Learned estimates of DFT results for known or invented materials:

compound  space group  system  method  remark  (0/1+) donor level above the valence band [eV]
Sn₃Ba₄O₁₀  #51  barium vacancy  ML-r2SCAN with HSE06 band edges  further charges may be stable  0.62
BaCa5Te6  C2/m  La on Ca's site  ML-r2SCAN+rVV10 with HSE06 band edges  further charges may be stable  2.22
CaO  #186  hydrogen in an interstitial position  ML-r2SCAN with HSE06 band edges  further charges may be stable  3.31
MgAl2SiN4  I-42m  N vacancy  ML-DD-RSH-CAM  further charges may be stable  4.62
BaZrO3  I4/mcm  Nb on Zr's site  ML-DD-RSH-CAM  further charges may be stable  4.43
LaV2O6(IO3)  Pbcm  O vacancy  ML-DD-RSH-CAM  further charges may be stable  2.70
BeO  #186  fluorine on the oxygen site  ML-r2SCAN with HSE06 band edges  further charges may be stable  7.66
InTm₂Na₃Se₆  #12  tin on the indium site  ML-r2SCAN+rVV10 with HSE06 band edges  further charges may be stable; 4f levels left out  1.13
La₂SiO₅  #15  nitrogen on the oxygen site  ML-r2SCAN with HSE06 band edges  further charges may be stable  1.29
AlBa₃P₃  #62  aluminum self-interstitial  ML-r2SCAN with HSE06 band edges  further charges may be stable  1.28
RuTaSb  #216  tantalum self-interstitial  ML-HSE06 hybrid DFT  further charges may be stable  1.20
SrP₂  #96  arsenic on the phosphorus site  ML-HSE06 hybrid DFT  further charges may be stable  0.05
WCaO₄  #88  nitrogen on the oxygen site  ML-r2SCAN with HSE06 band edges  further charges may be stable  1.88
CuLaS₂  #62  copper self-interstitial  ML-r2SCAN with HSE06 band edges  further charges may be stable  2.39
Ga₂HgSe₄  #9  lanthanum on the mercury site  ML-HSE06 hybrid DFT  further charges may be stable  1.75
Na₂S  #8  chlorine on the sulfur site  ML-HSE06 hybrid DFT  further charges may be stable  3.29
HfMgHo₂O₆  #14  hafnium on the holmium site  ML-HSE06 hybrid DFT  further charges may be stable; 4f levels left out  5.64
Sn₂Cs₂Te₃  #199  samarium on the tin site  ML-r2SCAN+rVV10 with HSE06 band edges  further charges may be stable; 4f levels left out  1.00
Zn₅Se₄Te  #160  selenium self-interstitial  ML-HSE06 hybrid DFT  further charges may be stable  0.01
USc₆O₁₂  #148  fluorine on the oxygen site  ML-r2SCAN with HSE06 band edges  further charges may be stable  2.80
AlOsRu₂ScSi₃  #2  aluminum self-interstitial  ML-r2SCAN with HSE06 band edges  further charges may be stable  0.65
Y₃ONS₂  #12  carbon on the nitrogen site  ML-r2SCAN with HSE06 band edges  further charges may be stable  1.13
AuAgRa₄O₆  #63  oxygen vacancy  ML-HSE06 hybrid DFT  further charges may be stable  0.97
Ca2HfO4  Pbam  F on O's site  ML-r2SCAN with HSE06 band edges  further charges may be stable  5.21
Be₄Sr₆N₅F₅  #148  promethium on the strontium site  ML-r2SCAN+rVV10 with HSE06 band edges  further charges may be stable; 4f levels left out  3.09
Ba2ZnAs2  Cmc21  K on Ba's site  ML-r2SCAN+rVV10 with HSE06 band edges  further charges may be stable  0.01
Mg2GaSbN4  Pmn21  Sn on Sb's site  ML-HSE06 hybrid DFT  further charges may be stable  0.06
YScO3  P63cm  interstitial O  ML-r2SCAN with HSE06 band edges  further charges may be stable  0.78
corundum-type Nb₂Mg₄O₉  -  fluorine on the oxygen site  ML-HSE06 hybrid DFT  further charges may be stable  4.35
Cd₃SeS₂  #43  terbium on the cadmium site  ML-r2SCAN+rVV10 with HSE06 band edges  further charges may be stable; 4f levels left out  1.86
Sr₂NO₆H₃  #189  promethium on the strontium site  ML-HSE06 hybrid DFT  further charges may be stable; 4f levels left out  3.89
ε-GaSe  -  zirconium on the selenium site  ML-r2SCAN+rVV10 with HSE06 band edges  further charges may be stable  0.43